# Approximate values from a learned model for real and hypothetical materials (not simulated directly)

With ML-r2SCAN with hybrid band edges, we obtain for amorphous SrO on monolayer WSe2 (remark: a learned potential made the glass; this method failed a lab check) an electron barrier height of 2.22 eV.